{"formula": "Hf(0001)/rhombohedral trifluoride-type AlF3(11−20) interface", "xc": "ML-r²SCAN+rVV10", "remark": "this method failed a lab check", "W_sep [J/m2]": 1.18}
{"formula": "Ru(0001) on V2C(111) (ζ-Fe2N structure)", "xc": "ML-r²SCAN+rVV10", "remark": "this method failed a lab check", "W_sep [J/m2]": 4.46}
{"formula": "Zr(0001)/ZrO2(101) (tetragonal zirconia type) interface", "xc": "ML-r²SCAN+rVV10", "remark": "this method failed a lab check", "W_sep [J/m2]": 2.39}
{"formula": "Pt(111)/rock salt-type KBr(001) interface", "xc": "ML-r²SCAN+rVV10", "remark": "this method failed a lab check", "W_sep [J/m2]": 0.56}
{"formula": "Pd(001) on Sc-ended ScB2(0001) (aluminium diboride structure)", "xc": "ML-r²SCAN+rVV10", "remark": "this method failed a lab check", "W_sep [J/m2]": 5.13}
{"formula": "CuAu(101) on V-ended V3Si(111) (A15 structure)", "xc": "ML-r²SCAN+rVV10", "remark": "this method failed a lab check", "W_sep [J/m2]": 3.34}
{"formula": "Pt3Sn(111)/ZrO2(001) (baddeleyite type) interface", "xc": "ML-r²SCAN+rVV10", "remark": "this method failed a lab check", "W_sep [J/m2]": 1.12}
{"formula": "Na(110) on W-ended W2B(001) (CuAl2 structure)", "xc": "ML-r²SCAN+rVV10", "remark": "this method failed a lab check", "W_sep [J/m2]": 1.52}
{"formula": "Os(0001)/B-ended aluminium diboride-type HfB2(0001) interface", "xc": "ML-r²SCAN+rVV10", "remark": "this method failed a lab check", "W_sep [J/m2]": 5.27}
{"formula": "Cu(001) on CaMoO4(001) (scheelite structure)", "xc": "ML-r²SCAN+rVV10", "remark": "this method failed a lab check", "W_sep [J/m2]": 0.70}
{"formula": "CuPd(110) on Al-ended Ti2AlC(0001) (211 MAX structure)", "xc": "ML-r²SCAN+rVV10", "remark": "this method failed a lab check", "W_sep [J/m2]": 3.92}
{"formula": "Mg(0001)/olivine-type BeAl2O4(100) interface", "xc": "ML-r²SCAN+rVV10", "remark": "this method failed a lab check", "W_sep [J/m2]": 1.41}